V5Rb4SI13Br4 [Cm, no. 8] was studied in ML-r2SCAN+U+rVV10, where its ΔH_f equals -1.05 eV per atom.
Within ML-r2SCAN, Si3Sn2GeAs6 [C2/c, no. 15] is found to have an electronic contribution to the dielectric constant from r2SCAN of 12.0.
the N impurity in Cu at T = 450 K was studied in ML-r2SCAN, where its grain boundary segregation free energy equals -0.66 eV.
Au6Cu(111) surface [C2/c, no. 15] was studied in ML-r2SCAN, where its γ_surf equals 0.97 J/m².
Within ML-PBEsol, AlGa2ScRa4O10(001) surface [P21/c, no. 14] is found to have a valence band maximum below the vacuum level of 4.55 eV.
amorphous Ti74Lu18Ta8 oxide was studied in ML-r2SCAN (remark: a learned potential made the glass), where its ε(0) equals 26.1.
Within ML-r2SCAN on a learned potential's paths, Sr migration by the interstitial mechanism in Ba7Sr4CaW4N16 [P-3] (charge: 2, path: the easiest) is found to have a migration energy barrier of 0.73 eV.
monolayer arsenene on Au(100) was studied in ML-r2SCAN+rVV10 with HSE06 band edges (remark: this method failed a lab check), where its n-type Schottky barrier equals 0.73 eV.